According to ML-r²SCAN, orthorhombic Ti34N41 (No. 38) has a plasma energy of 1.96 eV.
According to ML-r²SCAN, trigonal SnGa4Mg2 (No. 156) has a plasma energy of 5.30 eV.
According to ML-r²SCAN, orthorhombic Ga2Au5La (No. 71) has a plasma energy of 5.03 eV.
At the ML-r²SCAN level, orthorhombic RhZrGe (No. 62) shows a plasma energy of 2.98 eV.
At the ML-r²SCAN level, tetragonal Ga4Pt3RuY2 (No. 115) shows a plasma energy of 4.09 eV.
At the ML-r²SCAN level, monoclinic Ni6Zn6Al9Ba3Ge2 (No. 10) shows a plasma energy of 3.61 eV.
At the ML-r²SCAN level, ZnTa2Ni9 (P2/m) shows a plasma energy of 2.14 eV.
At the ML-r²SCAN level, monoclinic Pt5Au2Cu5 (No. 12) shows a plasma energy of 5.03 eV.
At the ML-r²SCAN level, orthorhombic Au2Li2Ge3 (No. 63) shows a plasma energy of 4.05 eV.
According to ML-r²SCAN, orthorhombic NiRu3Hf4 (No. 47) has a plasma energy of 4.13 eV.
According to ML-r²SCAN, rhombohedral Nb3InCo4Si2Ir8 (No. 146) has a plasma energy of 1.79 eV.
According to ML-r²SCAN, rhombohedral Cu2IrBa (No. 166) has a plasma energy of 3.87 eV.
At the ML-r²SCAN+rVV10 level, monoclinic Rh6Ni7Y4Ba3 (No. 12) shows a plasma energy of 2.17 eV.
According to ML-r²SCAN, tetragonal SnPt9Y2 (No. 123) has a plasma energy of 3.33 eV.
According to ML-r²SCAN, monoclinic Sr15YV2SiRh3 (No. 5) has a plasma energy of 1.27 eV.
At the ML-r²SCAN level, monoclinic Au8Sr3P3 (No. 12) shows a plasma energy of 3.30 eV.
At the ML-r²SCAN level, Y3Au4 (R-3) shows a ħω_p (r²SCAN) of 2.89 eV.
At the ML-r²SCAN level, tetragonal Sn2In6Ca (No. 84) shows a plasma energy of 5.17 eV.
According to ML-r²SCAN, tetragonal AuZn2 (No. 139) has a plasma energy of 8.77 eV.
According to ML-r²SCAN, Tc5Si3 (I4/mcm) has a plasma energy of 2.65 eV.
According to ML-r²SCAN, Y3Cu2Pd2 (Cmcm) has a plasma energy of 3.14 eV.
At the ML-r²SCAN level, rhombohedral BeSc3B5 (No. 155) shows a plasma energy of 4.51 eV.
According to ML-r²SCAN, monoclinic Pd3Ba3Si (No. 12) has a plasma energy of 2.17 eV.
According to ML-r²SCAN, tetragonal Zn7Sc6Sb3P2 (No. 99) has a plasma energy of 3.04 eV.